Properties predicted by machine learning for real and hypothetical materials (not calculations)

- (Na2O)0.6(In2O3)0.3(Y2O3)0.1 glass: ML-r²SCAN+rVV10 (remark: a learned potential made the glass) ΔE_form -2.00 eV per atom
- amorphous Nb62Ti32Te6 oxide: ML-r²SCAN+rVV10 (remark: a learned potential made the glass) ΔE_form -2.88 eV per atom
- amorphous Fe76P17Pb7 oxide: ML-r²SCAN+rVV10 (remark: a learned potential made the glass) ΔE_form -2.19 eV per atom
- amorphous As25In18Ag7Se50: ML-r²SCAN+rVV10 (remark: a learned potential made the glass) ΔE_form -0.25 eV per atom
- Ta42Ge38As20 glass (at.%): ML-r²SCAN+rVV10 (remark: a learned potential made the glass) ΔE_form -0.12 eV per atom
- (SrO)0.84(SiO2)0.1(ZrO2)0.06 glass: ML-r²SCAN+rVV10 (remark: a learned potential made the glass) ΔE_form -3.11 eV per atom
- amorphous Ge26In6S44Se24: ML-r²SCAN+rVV10 (remark: a learned potential made the glass) ΔE_form -0.28 eV per atom
- Hf20Co18B37H25 glass (at.%, density 1.845 g/cm³): ML-r²SCAN+rVV10 (remark: a learned potential made the glass) ΔE_form -0.25 eV per atom
- Al0.59Si0.41O1.137N0.379 glass: ML-r²SCAN+rVV10 (remark: a learned potential made the glass) ΔE_form -2.57 eV per atom
- (Nb2O5)0.46(SiO2)0.277(TiO2)0.263 glass: ML-r²SCAN+rVV10 (remark: a learned potential made the glass) ΔE_form -2.93 eV per atom
- (Nb2O5)0.64(Al2O3)0.36 glass: ML-r²SCAN+rVV10 (remark: a learned potential made the glass) ΔE_form -2.95 eV per atom
- Ag9Sb36Se11S44 glass (at.%): ML-r²SCAN+rVV10 (remark: a learned potential made the glass) ΔE_form -0.17 eV per atom